{"formula": "Sb(0001)–Sr-terminated SrHfO3(010) interface", "xc": "ML-r2SCAN+rVV10", "remark": "this method failed a lab check", "work of separation [J/m²]": 0.36}
{"formula": "Ag(001)–B-terminated NbB2(0001) interface", "xc": "ML-r2SCAN+rVV10", "remark": "this method failed a lab check", "work of separation [J/m²]": 2.41}
{"formula": "Li(110)–LiAlO2(100) interface", "xc": "ML-r2SCAN+rVV10", "remark": "this method failed a lab check", "work of separation [J/m²]": 0.53}
{"formula": "Sn(100) on HfN(001) (rock salt structure)", "xc": "ML-r2SCAN+rVV10", "remark": "this method failed a lab check", "work of separation [J/m²]": 1.79}
{"formula": "Na(110)–Nb2C(01−11) interface", "xc": "ML-r2SCAN+rVV10", "remark": "this method failed a lab check", "work of separation [J/m²]": 1.15}
{"formula": "Zn(0001)–Ti5Si3(10−10) interface", "xc": "ML-r2SCAN+rVV10", "remark": "this method failed a lab check", "work of separation [J/m²]": 2.32}
{"formula": "Pb(001)–Nb2C(0001) interface", "xc": "ML-r2SCAN+rVV10", "remark": "this method failed a lab check", "work of separation [J/m²]": 2.54}
{"formula": "Al(111) on Mo2N(101) (anti-anatase structure)", "xc": "ML-r2SCAN+rVV10", "remark": "this method failed a lab check", "work of separation [J/m²]": 3.15}
{"formula": "TiN(001)–baddeleyite-type ZrO2(111) interface", "xc": "ML-r2SCAN+rVV10", "remark": "this method failed a lab check", "work of separation [J/m²]": 1.09}
{"formula": "Cu(001) on B-ended TaB2(0001) (aluminium diboride structure)", "xc": "ML-r2SCAN+rVV10", "remark": "this method failed a lab check", "work of separation [J/m²]": 3.37}
{"formula": "Pt(111)–TiSi-terminated Ti5Si3(0001) interface", "xc": "ML-r2SCAN+rVV10", "remark": "this method failed a lab check", "work of separation [J/m²]": 5.06}
{"formula": "CuAu(101)–baddeleyite-type HfO2(−111) interface", "xc": "ML-r2SCAN+rVV10", "remark": "this method failed a lab check", "work of separation [J/m²]": 0.91}
{"formula": "Cu3Au(111)–Ni2Si(210) interface", "xc": "ML-r2SCAN+rVV10", "remark": "this method failed a lab check", "work of separation [J/m²]": 3.16}
{"formula": "Ni(111)–CeO2(110) interface", "xc": "ML-r2SCAN+rVV10", "remark": "this method failed a lab check", "work of separation [J/m²]": 1.75}
{"formula": "La(001)–Ta-terminated tungsten carbide-type TaN(10−11) interface", "xc": "ML-r2SCAN+rVV10", "remark": "this method failed a lab check", "work of separation [J/m²]": 2.82}
{"formula": "Mo(110)–Ti-terminated Ti2AlC(0001) interface", "xc": "ML-r2SCAN+rVV10", "remark": "this method failed a lab check", "work of separation [J/m²]": 5.19}
{"formula": "Cu3Au(111)–polar orthorhombic hafnia-type ZrO2(100) interface", "xc": "ML-r2SCAN+rVV10", "remark": "this method failed a lab check", "work of separation [J/m²]": 0.88}
{"formula": "Li(110)–LiNbO3(11−20) interface", "xc": "ML-r2SCAN+rVV10", "remark": "this method failed a lab check", "work of separation [J/m²]": 1.61}
{"formula": "NiAl(110)–CaSnO3(001) interface", "xc": "ML-r2SCAN+rVV10", "remark": "this method failed a lab check", "work of separation [J/m²]": 2.05}
{"formula": "CuAu(101) on BaF2(111) (fluorite structure)", "xc": "ML-r2SCAN+rVV10", "remark": "this method failed a lab check", "work of separation [J/m²]": 0.48}
{"formula": "TiAl(101)–BaF2(110) interface", "xc": "ML-r2SCAN+rVV10", "remark": "this method failed a lab check", "work of separation [J/m²]": 0.63}
{"formula": "Ti(0001)–Nb2O5(110) interface", "xc": "ML-r2SCAN+rVV10", "remark": "this method failed a lab check", "work of separation [J/m²]": 3.93}
{"formula": "W(110) on B-ended AlB2(0001) (aluminium diboride structure)", "xc": "ML-r2SCAN+rVV10", "remark": "this method failed a lab check", "work of separation [J/m²]": 5.26}
{"formula": "Ni(111) on LaInO3(010) (orthorhombic perovskite structure)", "xc": "ML-r2SCAN+rVV10", "remark": "this method failed a lab check", "work of separation [J/m²]": 2.31}